Machine-learning estimates, not calculations

## wurtzite beryllia, substitutional Zr impurity at the Be site neighboring interstitial Cr
ML-estimated DFT-HSE06 results
remark: shallow levels aren't counted
(2+/+) thermodynamic transition level above the valence band edge: 5.6 eV

## molybdenite (molybdenum(IV) sulfide) (P63/mmc, No. 194), substitutional Al impurity at the Mo site neighboring a substitutional C impurity at the S site
ML-predicted DFT-HSE06 results
remark: shallow levels aren't counted
(−/2−) thermodynamic transition level below the conduction band edge: 0.75 eV

## beta-silicon nitride, substitutional Fe impurity at the Si site neighboring a substitutional Ti impurity at the Si site
estimated DFT-HSE06 results
remark: shallow levels aren't counted
(+/0) thermodynamic transition level above the valence band edge: 0.24 eV

## sapphire (aluminium oxide), interstitial H neighboring interstitial Mn
ML-predicted DFT-HSE06 results
binding energy of the complex (H_i (q = +1) + Mn_i (q = +4) -> (H_i-Mn_i) (q = +5), energy released on pairing): -1.23 eV

## monoclinic InGaZnO4 (IGZO) (P2/m, No. 10), substitutional Li impurity at the In site neighboring a substitutional Re impurity at the In site, ordered alloy
ML-predicted DFT-HSE06 results
binding energy of the complex (Fermi level in the middle of the gap, energy released on pairing): 2.51 eV

## diamond-cubic germanium (Fd-3m, No. 227), substitutional Se dopant neighboring interstitial F
ML-predicted DFT-HSE06 results
binding energy of the complex (Se_Ge (q = +2) + F_i (q = -1) -> (Se_Ge-F_i) (q = +1), energy released on pairing): 0.86 eV

## TaN (P-6m2), Sr migration by the vacancy mechanism, WC-type, on Ta's site, paired with a vacancy of Ta
ML-DFT-r2SCAN results
migration barrier: 3.94 eV

## wurtzite GaN (P63mc), Cl on N's site next to O on N's site
ML-predicted DFT-HSE06 results
binding energy of the complex (Fermi level at the conduction band minimum, energy released on pairing): 0.27 eV